# Surrogate-model predictions for known or invented materials (not calculations)

C5H8IN3 (P21/c, monoclinic), (11-3)-oriented surface, from the bulk band edges
functional: ML-r2SCAN+rVV10
ionization energy: 5.84 eV